# Estimates from a network trained on simulations for possibly hypothetical materials (not first-principles results)

ML-r2SCAN run on orthorhombic SrY2F8 (013) (I222) finished: ionization potential = 8.71 eV
ML-r²SCAN+rVV10 run on cubic KCrTe2 (Fd-3m) finished: bulk modulus = 40.5 GPa
ML-HSE06, on the structure from r²SCAN+U run on Cr2Ge3O9 (Cmme) finished: electronic permittivity = 4.33
ML-r2SCAN run on amorphous Si92Al8 oxynitride with 77% N (remark: a learned potential made the glass) finished: static dielectric constant = 7.8
ML-r²SCAN+rVV10 run on amorphous Ga12Zr11.7Si7.8Ti3.9O64.7 (remark: a learned potential made the glass) finished: formation energy = -2.95 eV/atom
ML-HSE06 run on hexagonal BaZn(BO3)F (P-6), Si-on-B substitution (Si_B) (remark: further charges may be stable) finished: transition level above valence band (+1/0) = 3.16 eV
ML-r2SCAN run on monoclinic Ni2CdGeS4 (Pc) finished: electronic permittivity by r2SCAN = 11.2
ML-r²SCAN+rVV10 with HSE06 band edges run on TiSi (110) [Pnma]/CdSnP2 (100) [I-42d] stack (remark: this method failed a lab check) finished: electron barrier = 0.45 eV